ML-r²SCAN+rVV10 gives double-layer MnAs2Te4 (remark: this method failed a lab check) a work of adhesion (Wad) of 0.332 J m-2.

ML-r²SCAN+rVV10 gives double-layer ZrBr (remark: this method failed a lab check) a work of adhesion (Wad) of 0.277 J m-2.

ML-r²SCAN+rVV10 predicts that double-layer BiCl3 (remark: this method failed a lab check) has a work of adhesion (Wad) of 0.192 J m-2.

ML-r²SCAN+rVV10 predicts that bilayer CuC3NH4I (remark: this method failed a lab check) has a work of adhesion (Wad) of 0.224 J m-2.